Crystal & Space group & Functional & Result \\
\hline
Ba2CaV3Sn4 & P-4m2 & ML-DFT-r2SCAN & reflectance (550 nm) 43.6 % \\
Ir$_{5}$SiTa$_{2}$ & P$\bar{4}$m2 & ML-DFT-r2SCAN & permittivity at 633 nm (ε1) 17.3 \\
Li$_{2}$Rb$_{2}$S$_{4}$Th & P$\bar{1}$ & ML-r2SCAN+rVV10 & net magnetic moment 0.000 μB/atom \\
CuGe$_{6}$Pd & C2/m & ML-DFT-r2SCAN & hydrostatic bulk modulus 86 GPa \\